Crystal & Symmetry & Theory & Result \\
\hline
Cd$_{2}$As$_{2}$O$_{7}$ & No. 115 & ML-PBE0 & mass per unit volume 5.53 g/cc \\
K$_{7}$CaDy$_{2}$B$_{15}$O$_{30}$ & No. 155 & ML-r2SCAN & hole effective mass m$_{h}$* in the (001) plane 5.5 mₑ \\